Machine-learning estimates, not calculations

Within ML-estimated HSE06, the nearest-neighbour pair of the W-on-Hf substitution and one C atom in place of a host O atom in monoclinic HfO2 (space group P21/c) (remark: shallow levels aren't counted) is found to have a ε(-2/-3) above the valence band maximum of 5.64 eV. The 1NN complex of I occupying one N site with the Be-on-Si substitution in β-Si3N4 was studied in ML-predicted HSE06, where its E_B (neutral) equals 8.86 eV. Within surrogate HSE06, Hf substituting for Al directly beside Ni occupying one Al site in wurtzite AlN (space group P63mc) is found to have an energy released by the reaction Hf_Al(0) + Ni_Al(-2) → Hf_Al–Ni_Al(-2) of 0.92 eV. A nearest-neighbor pair of Te on the O site and Nb replacing a Zr atom in baddeleyite (ZrO2) was studied in ML-estimated HSE06 (remark: shallow levels aren't counted), where its transition level above valence band (+1/0) equals 3.72 eV. Within surrogate r2SCAN, migration of interstitial Ti in ZnO (space group P63mc) (wurtzite, charge +4) is found to have a kinetic barrier to long-range diffusion of 1.4 eV. Within ML-HSE06, a complex of substitutional germanium on the silicon sublattice and platinum on the silicon site in diamond cubic Si is found to have a fixed-charge binding energy (q = -1) of 0.01 eV. Within ML-estimated HSE06, Sr on the Sc sublattice and one N atom in place of a host O atom on neighbouring sites in cubic Sc2O3 (space group Ia-3) is found to have a pair binding energy (N_O(+4) + Sr_Sc(-1) → N_O–Sr_Sc(+3)) of 1.49 eV. Diffusing Co interstitials [+1] in θ-Al2O3 was studied in ML-r2SCAN, where its migration enthalpy equals 0.26 eV. Cl on C's site next to interstitial Cr in 4H-SiC was studied in ML-estimated HSE06, where its binding energy (positive if they attract) (Cl_C(0) + Cr_i(0) → Cl_C–Cr_i(0)) equals 1.58 eV. Within surrogate HSE06, Sb on Ga's site next to interstitial Cu in cubic GaAs is found to have a neutral complex dissociation energy of 0.91 eV. Cu on Ge's site next to Zn on Ge's site in rutile GeO2 was studied in ML-HSE06 (remark: shallow levels aren't counted), where its transition level above valence band (-3/-4) equals 2.42 eV. Within estimated HSE06, the nearest-neighbour configuration of S at a site normally held by O and one Li atom in an interstitial position in bixbyite Y2O3 (remark: shallow levels aren't counted) is found to have a +3/+1 transition level relative to the CBM (downward) of 4.18 eV. Ge occupying one Ga site with interstitial Fe as its nearest neighbour in β-Ga2O3 was studied in surrogate HSE06, where its binding energy (positive if they attract) (Ge_Ga(+1) + Fe_i(+1) → Ge_Ga–Fe_i(+2)) equals -0.51 eV. Within ML-HSE06, In on C's site next to N on C's site in diamond (C) is found to have a pair binding energy (In_C(-1) + N_C(+1) → In_C–N_C(0)) of 3.36 eV. Within ML-predicted HSE06, Al on Mo's site next to Si on Mo's site in 2H-MoS2 is found to have a pair binding energy at total charge -2 of 0.27 eV. Within estimated r2SCAN, diffusing Ge interstitials [+2] in WS2 (bulk 2H) is found to have a rate-limiting migration barrier of 1.34 eV. Within ML-estimated HSE06, Na occupying one Ga site next to Ta occupying one Ga site in wurtzite GaN (remark: shallow levels aren't counted) is found to have a (+1/0) level measured from the valence band maximum of 0.41 eV. The first-neighbour pair formed by the Cu_i defect and As at a site normally held by O in Hf0.5Zr0.5O2 in hafnia's polar orthorhombic form, with Hf and Zr in alternate (001) planes was studied in ML-HSE06, where its fixed-charge binding energy (q = +1) equals 0.85 eV. Ba(N) diffusing via V(N) in TaN (space group P-6m2) (WC-type) was studied in estimated r2SCAN, where its rate-limiting migration barrier equals 4.45 eV. Within ML-estimated HSE06, substitutional Si on the Ge sublattice next to a C atom at an interstitial site in germanium (remark: shallow levels aren't counted) is found to have a ε(+1/0) above the valence band maximum of 0.04 eV. The nearest-neighbour pair of C at an interstitial site and interstitial Li in rutile TiO2 was studied in ML-HSE06 (remark: shallow levels aren't counted), where its +2/+1 charge-state transition energy above the VBM equals 2.54 eV. A nearest-neighbor pair of a F atom at an interstitial site and substitutional Y on the In sublattice in crystalline InGaZnO4, with Ga and Zn ordered in rows was studied in ML-HSE06, where its binding energy (positive if they attract) (between neutral defects) equals 0.52 eV. Ru migration by the interstitial mechanism in LiTaO3 (space group R3c) (rhombohedral, charge 0) was studied in ML-predicted r2SCAN, where its rate-limiting migration barrier equals 1.24 eV. A Na atom at an interstitial site beside a Cu interstitial in quartz (SiO2) (space group P3221) was studied in ML-estimated HSE06, where its binding energy (Fermi level at the valence band's top) equals -1.44 eV.